Predictions of a model fitted to DFT for known or invented materials

bismuth vanadium tetraoxide (Pbcn), temperature: 300 K; ML-r²SCAN; k_L (no isotope scattering): 1.3 W/mK
Ga₂Ca₂O₂Te₃ (P-3m1), temperature: 300 K; ML-r2SCAN+rVV10; k_L (no isotope scattering): 5 W/mK
HfAl₂S₅ (I4₁/amd), temperature: 300 K; ML-r2SCAN+rVV10; k_L (no isotope scattering): 5 W/mK
Ba₂PInO₅ (Cmc2₁); ML-r2SCAN+rVV10; isotope-pure κ_ph at room temperature, averaged over directions (BTE, r2SCAN): 1.4 W/mK